ML-r2SCAN gives BaCaSi2O6 in P6_422 an average volume per atom of 15 Å³/atom.
ML-r2SCAN gives Sc3Cu2Al4 in C2/m a transverse sound velocity of 4.1 km s⁻¹.